* triclinic H₂₉C₃₁SeN₅O₃ (P-1): ML-r²SCAN effective mass (holes) 11.9 m_e
* rhombohedral PbBi₂Po₂S₂ (R-3m): ML-r2SCAN+rVV10 effective mass (holes) 0.184 m_e
* Rb2Tl3PuO6 (C2/m): ML-r2SCAN+U effective mass (holes) 1.29 m_e
* monoclinic Ca₁₁H₁₃N₅ (C2/c): ML-r2SCAN+rVV10 effective mass (holes) 7.5 m_e
* triclinic RbH₂VO₃S (P-1): ML-r²SCAN effective mass (holes) 6.9 m_e
* orthorhombic Fr₂InAgCl₉ (C222): ML-r2SCAN+rVV10 effective mass (holes) 5.6 m_e
* triclinic TaH₁₂C₁₀SO₂ (P-1): ML-r2SCAN+rVV10 effective mass (holes) 8.5 m_e
* Li3Cr2CoO6 (C2/m): ML-r2SCAN+U effective mass (holes) 7.0 m_e
* rhombohedral CsAgAl₂Cl₈ (R-3): ML-r2SCAN+rVV10 effective mass (holes) 10.8 m_e
* monoclinic Mg₂Zn₃Cd₄HgS₁₆ (C2/c): ML-r²SCAN effective mass (holes) 1.91 m_e
* Gd4S4Se3 (Amm2): ML-r²SCAN effective mass (holes) 0.60 m_e
* C14H24MgP (P-1): ML-r2SCAN+rVV10 effective mass (holes) 8.5 m_e